Surrogate-model predictions

α-alumina (space group R-3c), Sn(Al)–Se(O) by estimated HSE06 (remark: shallow levels aren't counted) → (3+/2+) CTL above the VBM 0.87 eV
β-gallium oxide (space group C2/m), N(i)–Si(O) by ML-estimated HSE06 (remark: shallow levels aren't counted) → (5+/4+) CTL above the VBM 0.99 eV
HfO2 (hafnium oxide) (space group Pca2_1), Sr(Hf)–Be(Hf) by estimated HSE06 (remark: shallow levels aren't counted) → (0/2-) CTL above the VBM 1.4 eV